Estimates for ideal, clean interfaces

Calculations on R-3m B13C2(01-12) on R-3m CaCN2(01-12) with ML-estimated r2SCAN+rVV10 (remark: this method failed a lab check: work of separation) yield a work of separation of 1.57 J/m². Calculations on RbDyS2(10-14) grown on AgInSe2(110) with ML-estimated r2SCAN+rVV10 yield a work of separation of 0.58 J/m². Calculations on Fm-3m ZrO2(110) on I4/mmm KrF2(112) with ML-estimated r2SCAN+rVV10 yield a work of separation of 0.84 J/m². Calculations on MnIr(101) grown on HfIr3(100) with ML-estimated r2SCAN+rVV10 yield a work of separation of 5.26 J/m².